Estimates, from a fitted model

For each compound: ML-estimated lattice component of the thermal conductivity [W/m·K]; ML-estimated highest phonon frequency [THz]; ML-estimated Vickers hardness [GPa]; ML-estimated linear thermal expansivity [ppm/K]
AgSe2Tb (Fm-3m) is 0.88 5.50 1.37 13.6
Bi4Sn0.77Te7Pb0.23 is 0.66 4.16 0.69 16.5
PrCo0.36Ni1.44As2 is 3.44 7.72 4.27 16.4